Formula  Space group  Theory  Result
Ca9BiSb2  Pmmn  ML-DFT (r2SCAN)  mean linear CTE at room temperature 18.7 ×10⁻⁶ K⁻¹
C2Ti3O8  C2/m  ML-r²SCANh  high-frequency relative permittivity 4.86